Estimates for ideal, clean interfaces

ML-predicted r2SCAN+rVV10 gives K3As (0001) [P63/mmc] on top of ZnAl2O4 (111) [Fd-3m] a work of separation of 2.23 J/m².

ML-predicted r2SCAN+rVV10 predicts that NiTe2 (0001) [P-3m1] on top of Ag2BaS2 (0001) [P-3m1] (remark: this method failed a lab check: work of separation) has a work of separation of 0.62 J/m².

ML-predicted r2SCAN+rVV10 predicts that Ta2B (211) [I4/mcm] on top of GaN (10-10) [P63mc] (remark: this method failed a lab check: work of separation) has a work of separation of 2.87 J/m².

ML-predicted r2SCAN+rVV10 predicts that PtSi (011) [Pnma] on top of Tc (0001) [P63/mmc] has a work of separation of 3.44 J/m².